| crystal | space group | functional | permittivity at 633 nm (ε2) |
|---|---|---|---|
| Sc₆Al₅As₄Pt | P6₃/mcm, #193 | ML-r2SCAN meta-GGA | 19 |
| AlWZr | Pnma, #62 | ML-r2SCAN meta-GGA | 24 |
| Au₂Pd | C2/m, #12 | ML-r2SCAN meta-GGA | 16 |
| Sc2CrIr2 | C2/c | ML-r2SCAN meta-GGA | 23 |
| VGa5Co6Ni2 | P4/mmm | ML-r2SCAN meta-GGA | 22 |
| Ca3PdPt8 | R3m | ML-r2SCAN meta-GGA | 20 |
| Al₁₂Zn₇La₂ | P6̄, #174 | ML-r2SCAN meta-GGA | 33 |
| Al₂Ag₄Sr | Pmm2, #25 | ML-r2SCAN meta-GGA | 16 |
| Ga₆Nb₃MgLa₃ | Cmmm, #65 | ML-r2SCAN meta-GGA | 23 |
| Al₂In₂Ni₃ | I4/mmm, #139 | ML-r2SCAN meta-GGA | 16 |
| AlRhCu₂ | I4̄m2, #119 | ML-r2SCAN meta-GGA | 16 |
| caesium | Im3̄m, #229 | ML-r2SCAN meta-GGA | 2 |
| In₄ZnHf₄ | I4/mmm, #139 | ML-r2SCAN meta-GGA | 22 |
| Rh₄PtSb | P4/mmm, #123 | ML-r2SCAN meta-GGA | 26 |
| Al₅InSc₆ | Cmmm, #65 | ML-r2SCAN meta-GGA | 28 |
| Ti2Rh3Ga3 | Pmmm | ML-r2SCAN meta-GGA | 22 |
| AuPtLiSb₂ | P2₁/m, #11 | ML-r2SCAN+rVV10 | 15 |
| GaNi₂Zn₃La₂ | Cm, #8 | ML-r2SCAN meta-GGA | 24 |
| NbCo₂O₆ | P3̄1m, #162 | ML-r2SCAN+U | 3 |
| HfAg₆Sb | P4/mmm, #123 | ML-r2SCAN meta-GGA | 21 |
| Au₂ZnCa₂ | P4/mbm, #127 | ML-r2SCAN meta-GGA | 10 |
| BiAu₄Ba₂Sb₃ | P4̄m2, #115 | ML-r2SCAN+rVV10 | 17 |
| Cu₂BAu | C2/m, #12 | ML-r2SCAN meta-GGA | 16 |
| At2Ga4AlGe3 | P-4m2 | ML-r2SCAN meta-GGA | 16 |